monoclinic K<sub>2</sub>S<sub>11</sub> (space group C2), K<sub>S</sub> by ML-r2SCAN with HSE06 band edges (remark: further charges may be stable) -> (+1/0) CTL above the VBM 0.76 eV
Li3BO3 (space group P21/c), Be on B's site, in the growth that favours it most by ML-r2SCAN with HSE06 band edges (remark: further charges may be stable) -> formation energy (E<sub>F</sub> = E<sub>g</sub>/2) -0.21 eV
monoclinic O<sub>6</sub>S<sub>3</sub>Te (space group C2/c), (001) face by ML-r2SCAN+U -> E<sub>vac</sub> − E<sub>VBM</sub> 7.06 eV
S solute in Ni at 850 K by ML-r2SCAN -> free energy change per solute atom on segregation from the bulk to grain boundaries -1.20 eV